HgPdF4 in P21/c (at 300 K) was studied in ML-DFT-r2SCAN, where its median mean free path of heat-carrying phonons equals 6.9 nm. La$_2$Ga$_3$Si$_9$C$_9$N$_5$ in P$\bar{1}$, #2 (at 300 K) was studied in ML-DFT-r2SCAN, where its median mean free path of heat-carrying phonons equals 99 nm.